Machine-learning estimates, not calculations

When the nearest-neighbour pair of a single Nb atom replacing Hf and a single Cu atom replacing Hf in monoclinic HfO2 is calculated with ML-estimated HSE06 (remark: shallow levels aren't counted), the transition level below conduction band (0/-1) is 3.98 eV. We ran ML-HSE06 on the P_C-Mn_i pair in diamond (remark: shallow levels aren't counted) and found that its transition level above valence band (+1/0) is 3.16 eV. When the nearest-neighbour configuration of Fe occupying one Ga site and Ca at a site normally held by Ga in In0.5Ga0.5As, with In and Ga in alternate (001) planes (the real alloy is mostly random) is calculated with surrogate HSE06 (remark: shallow levels aren't counted), the 0/-1 level below the conduction band minimum is 0.5 eV. When a vacant Ti site beside a vacancy on the Ti site in rutile TiO2 is calculated with ML-predicted HSE06, the charge-neutral pair binding energy is 0.62 eV. We ran estimated r²SCAN on interstitial vanadium diffusion in hafnium silicate (HfSiO4) [I4_1/amd] (zircon-type, +1 charge state) and found that its migration barrier is 0.82 eV. When the O vacancy paired with K at an interstitial site at nearest-neighbour distance in bixbyite Sc2O3 is calculated with ML-estimated HSE06, the energy released by the reaction v_O(-1) + K_i(+1) → v_O–K_i(0) is 1.1 eV. We ran ML-HSE06 on interstitial cobalt beside titanium in place of one gallium atom in wurtzite GaN and found that its fixed-charge binding energy for Ti_Ga(0) + Co_i(+1) → Ti_Ga–Co_i(+1) is 0.41 eV. When Mo in place of one Cu atom beside a B_Cu substitution in cuprite (Cu2O) is calculated with ML-HSE06 (remark: shallow levels aren't counted), the transition level above valence band (+2/+1) is 0.75 eV. We ran ML-HSE06 on Sn substituting for B paired with Ti substituting for B in h-BN [P63/mmc] and found that its binding energy (positive if they attract) (Sn_B(-1) + Ti_B(-1) → Sn_B–Ti_B(-2)) is 0.44 eV. When Ti-site Lu with an adjacent Ti vacancy in TiSi2 (C54) is calculated with estimated r2SCAN, the migration barrier is 4.1 eV. When Nb on Sn's site next to Sc on Sn's site in cassiterite (SnO2) is calculated with surrogate HSE06, the Fermi-level-dependent binding energy at the valence band's top is 0.09 eV. When an extra, interstitial O atom beside K substituting for La in A-La2O3 is calculated with surrogate HSE06, the binding energy (positive if they attract) (K_La(-2) + O_i(-2) → K_La–O_i(-4)) is -0.01 eV. We ran estimated HSE06 on interstitial Cr next to interstitial Cr in silicon and found that its binding energy (positive if they attract) (between neutral defects) is 0.98 eV. When a nearest-neighbor pair of a Ni interstitial and Al at a Zn site in B4 ZnO is calculated with estimated HSE06, the charge-conserving binding energy for Al_Zn(+1) + Ni_i(0) → Al_Zn–Ni_i(+1) is -0.07 eV. We ran ML-HSE06 on Ga substituting for Al and K substituting for Al side by side in α-Al2O3 (remark: shallow levels aren't counted) and found that its transition level above valence band (0/-1) is 1.68 eV. When a nearest-neighbor pair of Sn replacing a Si atom and Nb on the Si site in alpha-quartz SiO2 [P3221] is calculated with ML-estimated HSE06, the binding energy (positive if they attract) (between neutral defects) is 0.23 eV.